ML-r²SCAN and HSE06 gives Ni(O2)2 (#14) a high-frequency dielectric constant of 3.74. ML-r²SCANh predicts that RbLi2NbWO8 (Pca21) has a high-frequency dielectric constant of 2.75. ML-r²SCAN predicts that BeCdSn2P4 (#82) has a high-frequency dielectric constant of 10.5. ML-r²SCAN predicts that Sr3La2Ge3O12 (#1) has an electronic part of the relative permittivity at the r²SCAN level of 3.41. ML-r²SCAN predicts that Zn8Te4SeS3 (#187) has an electronic part of the relative permittivity at the r²SCAN level of 6.90. ML-r²SCAN gives Ra2HfO4 (#12) an electronic part of the relative permittivity at the r²SCAN level of 4.09. ML-r²SCAN gives Zn2Si2C3 (#19) an electronic part of the relative permittivity at the r²SCAN level of 7.99. ML-r²SCAN and PBEsol+U gives Zn2AlCr3S8 (#166) a high-frequency dielectric constant of 8.7.